Machine-learning estimates, not calculations

Calculations on tetragonal CuBSe2(110) with an orthorhombic lead(II) oxide (100) overlayer with surrogate r2SCAN+rVV10 yield an interface separation energy of 0.3 J/m^2.

With surrogate r2SCAN+rVV10, we obtain for cubic bismuth orthosilicate (100) with an orthorhombic strontium carbonate (101) overlayer an interface separation energy of 0.62 J/m^2.

With surrogate r2SCAN+rVV10, we obtain for Pm-3m ZrRu(110) on Pm-3m MgAg(100) an interface separation energy of 2.55 J/m^2.

With surrogate r2SCAN+rVV10, we obtain for Ga(010) on GeO2(101) (rutile structure) (remark: this method failed a lab check: a work of adhesion's change between two substrates) a work of interfacial separation per unit area of 1.74 J/m^2.

Calculations on chalcopyrite magnesium germanium arsenide (110) with a titanium disilicide (010) (Fddd) overlayer with surrogate r2SCAN+rVV10 (remark: this method failed a lab check: work of separation) yield an interface separation energy of 1.52 J/m^2.

Calculations on bcc potassium(111) with a cubic yttrium dihydride (111) overlayer with surrogate r2SCAN+rVV10 yield an interface separation energy of 0.4 J/m^2.

Calculations on I4/mmm In(110) on P-3m1 BaMg2Bi2(10-11) with surrogate r2SCAN+rVV10 (remark: this method failed a lab check: work of separation) yield an interface separation energy of 0.63 J/m^2.

With surrogate r2SCAN+rVV10, we obtain for cubic germanium(110) with a cubic barium stannate (110) overlayer an interface separation energy of 1.66 J/m^2.

With surrogate r2SCAN+rVV10, we obtain for bcc vanadium(111) with a tetragonal titanium trialuminide (001) overlayer an interface separation energy of 3.95 J/m^2.

With surrogate r2SCAN+rVV10, we obtain for tetragonal palladium sulfide (100) with a hexagonal niobium nitride (10-10) overlayer (remark: this method failed a lab check: work of separation) an interface separation energy of 1.07 J/m^2.

Calculations on titanium disilicide (021) (Cmcm) with a cubic trimolybdenum silicide (110) overlayer with surrogate r2SCAN+rVV10 yield an interface separation energy of 4.59 J/m^2.

Calculations on cubic Ca3SnO(100) with an orthorhombic LiC(101) overlayer with surrogate r2SCAN+rVV10 yield an interface separation energy of 0.89 J/m^2.

Calculations on calcium(111) deposited on beryllium oxide (10−10) with surrogate r2SCAN+rVV10 (remark: this method failed a lab check: a work of adhesion's change between two substrates) yield a work of interfacial separation per unit area of 0.49 J/m^2.

Calculations on tetragonal barium hydride iodide (001) with a fcc gold(110) overlayer with surrogate r2SCAN+rVV10 (remark: this method failed a lab check: work of separation) yield an interface separation energy of 0.52 J/m^2.

Calculations on rhodium(111) deposited on zirconium disilicide (001) with surrogate r2SCAN+rVV10 (remark: this method has passed no lab check, and failed one on pairs that react) yield a work of interfacial separation per unit area of 4.49 J/m^2.

With surrogate r2SCAN+rVV10, we obtain for tetragonal zirconia(001) with a hexagonal scandium diboride (11-20) overlayer (remark: this method failed a lab check: work of separation) an interface separation energy of 1.94 J/m^2.

Calculations on hexagonal beryllium(0001) with a hexagonal thulium(0001) overlayer with surrogate r2SCAN+rVV10 yield an interface separation energy of 3.23 J/m^2.

Calculations on cubic LaPb3(110) with a tetragonal PdHg(101) overlayer with surrogate r2SCAN+rVV10 yield an interface separation energy of 1.82 J/m^2.

With surrogate r2SCAN+rVV10, we obtain for F-43m ZnSe(110) on I-42d CuAlSe2(103) an interface separation energy of 0.44 J/m^2.

Calculations on tetragonal Ti5Se4(100) with a cubic TiRu(110) overlayer with surrogate r2SCAN+rVV10 yield an interface separation energy of 1.91 J/m^2.

With surrogate r2SCAN+rVV10, we obtain for P63/mmc Mg(10-10) on P-3m1 Ta2C(0001) an interface separation energy of 3.23 J/m^2.

With surrogate r2SCAN+rVV10, we obtain for cubic LuMg(100) with a cubic TbHg(100) overlayer an interface separation energy of 2.84 J/m^2.

Calculations on P63/mmc Tm(0001) on P-3m1 Hf2N2S(01-11) with surrogate r2SCAN+rVV10 (remark: this method failed a lab check: work of separation) yield an interface separation energy of 2.6 J/m^2.

Calculations on tetragonal yttrium phosphate (110) with a hexagonal vanadium aluminum carbide (0001) overlayer with surrogate r2SCAN+rVV10 (remark: this method failed a lab check: work of separation) yield an interface separation energy of 1.7 J/m^2.